Machine-learning estimates, not calculations

ML-predicted DFT-r2SCAN gives vanadium hopping between interstitial positions in 3C-carborundum in F-43m (+1 charge state) a migration barrier of 2.79 eV.